| compound | symmetry | case | functional | result |
|---|---|---|---|---|
| Sr3S4I2 | C2/c, no. 15 | - | ML-HSE06 | birefringence 0.11 |
| Cu3Co8Ca3BaP7 | C2/m, no. 12 | - | ML-r2SCAN | elastic constant (C11) 206 GPa |
| Zr5IrZn4 | P4/mmm | - | ML-r2SCAN | interband ε2 (0.75 eV) 40 |
| ruthenarsenite (RuAs) | - | neutral arsenic vacancy (VAs), As-rich | ML-r2SCAN | unrelaxed formation energy 3.3 eV |